## amorphous Zr38Ba34N28 oxide
ML-r²SCAN with HSE06's shift results
remark: a learned potential made the glass; this method failed a lab check
predicted Tauc gap: 4.28 eV